At the ML-r²SCAN level, Cs₂Ni₃S₄ (Fddd) (remark: without LO-TO splitting) shows a highest zone-center phonon of 369 cm-1. According to ML-r²SCAN, NaBa₄Be₂Ti₂B₆O₁₈IF₂ (P4₂nm) (remark: without LO-TO splitting) has a highest zone-center phonon of 1439 cm-1. At the ML-r2SCAN+rVV10 level, Bi2TeS5 (Cmcm) (remark: without LO-TO splitting) shows a highest zone-center phonon of 351 cm-1. According to ML-r2SCAN+U, BePtO₂ (Cmcm) (remark: without LO-TO splitting) has a highest zone-center phonon of 845 cm-1. At the ML-r²SCAN level, Sr₂ZnAsN (P2₁/m) (remark: without LO-TO splitting) shows a highest zone-center phonon of 602 cm-1. At the ML-r2SCAN+rVV10 level, CsAu3Se2 (P-3m1) (remark: without LO-TO splitting) shows a highest zone-center phonon of 242 cm-1. At the ML-r2SCAN+U level, Ni₂Bi₃O₇ (R3) (remark: without LO-TO splitting) shows a highest zone-center phonon of 563 cm-1. At the ML-r2SCAN+rVV10 level, TlAuBr₄ (C2/c) (remark: without LO-TO splitting) shows a highest zone-center phonon of 238 cm-1. At the ML-r2SCAN+U level, h-yttrium orthoferrite (P6₃cm) (remark: without LO-TO splitting) shows a highest zone-center phonon of 701 cm-1. At the ML-r²SCAN level, NdVGe₃ (P6₃/mmc) (remark: without LO-TO splitting) shows a highest zone-center phonon of 290 cm-1. At the ML-r²SCAN level, Rb₂UO₂Cl₄ (C2/m) (remark: without LO-TO splitting) shows a highest zone-center phonon of 952 cm-1. According to ML-r²SCAN, B16TeSe15 (P21) (remark: without LO-TO splitting) has a highest zone-center phonon of 995 cm-1.